Neural-network predictions for materials that may not exist (not calculations):

[ML-r2SCAN+rVV10] In2Se3(10-10) [P61] with a Nb(110) [Im-3m] overlayer (remark: this method failed a lab check): work of separation = 2.5 J m-2
[ML-r2SCAN+rVV10] SnO(001) [P4/nmm] with a ScN(100) [Fm-3m] overlayer (remark: this method failed a lab check): work of separation = 0.4 J m-2
[ML-r2SCAN+rVV10] Ca3WO6(10-1) [P21/c] with a BaMg2Sb2(0001) [P-3m1] overlayer (remark: this method failed a lab check): work of separation = 1.2 J m-2
[ML-r2SCAN+rVV10] Pd2Si(11-21) [P-62m] with a SrF2(111) [Fm-3m] overlayer (remark: this method failed a lab check): work of separation = 0.6 J m-2
[ML-r2SCAN+rVV10] I41md NbAs(101) on Fm-3m ThO2(110) (remark: this method failed a lab check): work of separation = 1.3 J m-2
[ML-r2SCAN+rVV10] ZrSiS(001) [P4/nmm] with a PtCoO2(0001) [R-3m] overlayer (remark: this method failed a lab check): work of separation = 3.3 J m-2
[ML-r2SCAN+rVV10] GeTe(11-20) [R3m] with a ZnCN2(110) [I-42d] overlayer (remark: this method failed a lab check): work of separation = 0.4 J m-2
[ML-r2SCAN+rVV10] NiAl(110) [Pm-3m] with an AlGaAs2(112) [P-4m2] [zincblende (110)] overlayer (remark: this method failed a lab check): work of separation = 1.8 J m-2
[ML-r2SCAN+rVV10] P41212 MgAs4(101) on P21/c TaON(100) (remark: this method failed a lab check): work of separation = 0.8 J m-2
[ML-r2SCAN+rVV10] P63/mmc Al5C3N(0001) on Pnnm FeSe2(101) (remark: this method failed a lab check): work of separation = 0.6 J m-2
[ML-r2SCAN+rVV10] I41/amd LuVO4(100) on F-43m InSb(111)A (remark: this method failed a lab check): work of separation = 0.6 J m-2
[ML-r2SCAN+rVV10] ZnTe(110) [F-43m] with a Ni2Ge(001) [Pnma] overlayer (remark: this method failed a lab check): work of separation = 1.4 J m-2
[ML-r2SCAN+rVV10] AgCuS(010) [Cmcm] with a W(110) [Pm-3n] overlayer (remark: this method failed a lab check): work of separation = 3.2 J m-2
[ML-r2SCAN+rVV10] HfGeTe4(010) [Cmc21] with a CsBr(110) [Pm-3m] overlayer (remark: this method failed a lab check): work of separation = 0.2 J m-2
[ML-r2SCAN+rVV10] TlF3(010) [Pnma] with an AgYTe2(100) [P-421m] overlayer (remark: this method failed a lab check): work of separation = 1.9 J m-2
[ML-r2SCAN+rVV10] Pnma MgB4(001) on Fm-3m CsH(100) (remark: this method failed a lab check): work of separation = 0.9 J m-2
[ML-r2SCAN+rVV10] CoF2(110) [P42/mnm] with a GeS(100) [Pnma] overlayer (remark: this method failed a lab check): work of separation = 0.3 J m-2
[ML-r2SCAN+rVV10] CaAl4O7(110) [C2/c] with an Ar(111) [Fm-3m] overlayer (remark: this method failed a lab check): work of separation = 0.2 J m-2
[ML-r2SCAN+rVV10] I23 Bi12SiO20(100) on F-43m CdSe(110) (remark: this method failed a lab check): work of separation = 0.5 J m-2
[ML-r2SCAN+rVV10] Rb2P3(111) [Fmmm] with a V3Sn(100) [Pm-3n] overlayer (remark: this method failed a lab check): work of separation = 1.6 J m-2
[ML-r2SCAN+rVV10] SrMg(111) [Pm-3m] with a Ti2O(0001) [P-3m1] overlayer (remark: this method failed a lab check): work of separation = 2.3 J m-2
[ML-r2SCAN+rVV10] CuGaSe2(101) [I-42d] with a PbTe(110) [Fm-3m] overlayer (remark: this method failed a lab check): work of separation = 0.5 J m-2
[ML-r2SCAN+rVV10] AgScO2(01-12) [R-3m] with a NbN(10-10) [P-6m2] overlayer (remark: this method failed a lab check): work of separation = 1.2 J m-2
[ML-r2SCAN+rVV10] VH2(110) [Fm-3m] with a Pr(0001) [P63/mmc] overlayer, lattice match 3 (remark: this method failed a lab check): work of separation = 2.5 J m-2
[ML-r2SCAN+rVV10] RbCaF3(100) [Pm-3m] with a NbN(10-10) [P-6m2] overlayer (remark: this method failed a lab check): work of separation = 0.6 J m-2
[ML-r2SCAN+rVV10] Cu(111) [Fm-3m] with a NaI(100) [Fm-3m] overlayer, lattice match 2 (remark: this method failed a lab check): work of separation = 0.7 J m-2
[ML-r2SCAN+rVV10] HfZrO4(001) [P21] [ferroelectric hafnia (100)] with a LaPd3(110) [Pm-3m] overlayer (remark: this method failed a lab check): work of separation = 1.7 J m-2
[ML-r2SCAN+rVV10] Ta3N5(023) [Cmcm] with a W(110) [Im-3m] overlayer (remark: this method failed a lab check): work of separation = 3.0 J m-2
[ML-r2SCAN+rVV10] MoO2(100) [P21/c] with a NaBr(100) [Fm-3m] overlayer, lattice match 2 (remark: this method failed a lab check): work of separation = 0.5 J m-2
[ML-r2SCAN+rVV10] Pnma NiGe(001) on Pm-3m ZrRu(100), fit 3 (remark: this method failed a lab check): work of separation = 3.9 J m-2
[ML-r2SCAN+rVV10] PbSe(100) [Fm-3m] with a SrNbO3(010) [Pnma] overlayer (remark: this method failed a lab check): work of separation = 1.3 J m-2
[ML-r2SCAN+rVV10] TiPtSn(100) [F-43m] with a Ga2O3(100) [C2/m] overlayer (remark: this method failed a lab check): work of separation = 0.9 J m-2